Estimates for ideal, clean interfaces

Q: What does ML-r2SCAN+rVV10 give for SrN2O6(111) with a cesium oxide (0001) overlayer?
A: The W_sep is 0.5 J/m².

Task: estimate the ML-r2SCAN+rVV10 result for the iridium(001)–lanthanum gallate (120) interface (remark: this method failed a lab check: a work of adhesion's change between two substrates).
Answer: W_sep 1.8 J/m²

Q: What does ML-r2SCAN+rVV10 give for zinc monoarsenide (010) with a Nb5Te4(110) overlayer (remark: this method failed a lab check: work of separation)?
A: The W_sep is 0.7 J/m².

Q: What does ML-r2SCAN+rVV10 give for Pd16S7(110) with a Ti3Ge(110) overlayer?
A: The W_sep is 3.8 J/m².

Q: What does ML-r2SCAN+rVV10 give for calcium chromate (100) with a dititanium nitride (110) overlayer (remark: this method failed a lab check: work of separation)?
A: The W_sep is 4.3 J/m².

Task: estimate the ML-r2SCAN+rVV10 result for magnesium cyanamide (01-12) with a lanthanum oxyselenide (0001) overlayer.
Answer: W_sep 0.7 J/m²

Task: estimate the ML-r2SCAN+rVV10 result for tantalum nitride (10-11) (P-62m) with a copper(110) overlayer.
Answer: W_sep 2.7 J/m²

Task: estimate the ML-r2SCAN+rVV10 result for niobium tetratelluride (111) with an yttrium dodecaboride (111) overlayer.
Answer: W_sep 1.5 J/m²